Estimates, from a fitted model

Each compound, then its ML-estimated linear thermal expansion coefficient [×10⁻⁶ K⁻¹]
Ca₂Re₂S₇: 11.8
Be2FeF6: 11.8
Sb₄MoC₆S₂O₁₈: 18.2
Ti₀.₄₉Zr₀.₅₁O₂: 7.0
Ti0.91Nb0.09 (space group Cmcm): 10.1
Na6Nb3GaF24: 23.3
Ca2Fe2Si2O9: 8.1
EuCu₀.₉₉Au₀.₀₁P: 13.8
PrBe₁₃: 8.4
Li₃YbSb₂: 19.7
Cd₂Sn (space group Fm3̄m): 20.9
Fe₁.₁₇Ru₀.₈₃: 9.9
Ho₃Zn: 11.9
Mo₀.₉Ga₀.₁: 6.6
Ta0.99Hf0.01C0.91: 6.9
Eu₀.₂₄Y₂.₇₆Fe₄Sn₄: 13.3
Li2Al: 29.2
LaHCO3: 14.5
Be₃Fe₂Si₆O₁₈: 2.3
Cd₀.₇₉Mg₀.₂₁: 29.1
Mn₀.₀₄Pt₀.₉₆: 8.9
Mo₀.₉₆O₀.₀₄Si₂: 8.3
Er₀.₀₄Ho₀.₉₆: 10.7
RbBaCl₃ (space group Pnma): 33.5
Ir₀.₉Rh₀.₁ (space group Fm3̄m): 6.7
K₂SrBr₄: 34.4
Sr₃WC₃N₈: 15.7
Ca₈Co₄Si₇: 13.9
BrC₄O₅V (space group P1̄): 16.3
Cu0.21Mo0.79Se2: 11.2
HfVInC: 8.9
V₂ZnPb₃O₉: 12.6